Within ML-HSE06, Np2MnTl2Po3Te3 (C2/m) is found to have a predicted bandgap energy of 0.6 eV.
orthorhombic YAg<sub>5</sub>Se<sub>4</sub> (Immm, orthorhombic) was studied in ML-GW (G0W0@r²SCAN), where its predicted bandgap energy equals 0.6 eV.